Values estimated by a neural network for real and hypothetical materials (not first-principles results):

We ran ML-DFT-r2SCAN on LaTa₂Fe₅O₁₄ (space group R32, rhombohedral) (300 K) and found that its percentage of κ_lat carried by phonon coherences is 18.

We ran ML-DFT-r2SCAN on Na₅ReO₆ (space group C2/m, monoclinic) (300 K) and found that its percentage of κ_lat carried by phonon coherences is 15.

We ran ML-DFT-r2SCAN on SrMnAsF (space group P4/nmm, tetragonal) (300 K) and found that its percentage of κ_lat carried by phonon coherences is 1.

When Ba6Na6SO10 (space group P63/mmc) (at 300 K) is calculated with ML-DFT-r2SCAN, the percentage of κ_lat carried by phonon coherences is 33.

When Ca₄PtO₆ (space group P1̄, triclinic) (300 K) is calculated with ML-DFT-r2SCAN, the percentage of κ_lat carried by phonon coherences is 15.

When Zr₈Se₆S₃O₇ (space group P2₁2₁2, orthorhombic) (300 K) is calculated with ML-r2SCAN+rVV10, the percentage of κ_lat carried by phonon coherences is 9.

When RbNiAuF₆ (space group P3̄1c, trigonal) (300 K) is calculated with ML-r2SCAN+U, the percentage of κ_lat carried by phonon coherences is 20.

We ran ML-DFT-r2SCAN on SbRhF₆ (space group R3̄, rhombohedral) (300 K) and found that its percentage of κ_lat carried by phonon coherences is 12.